Learned estimates of DFT results for real and hypothetical materials.

(010) orthorhombic SrY₂Os₃Si₉ surface in Fmm2, #42 by ML-r2SCAN -> workfunction 4.1 eV
RuAl(110)/B-type pentoxide-type Ta₂O₅(100) by ML-r²SCAN+rVV10 with HSE06 band edges -> n-type SBH 1.0 eV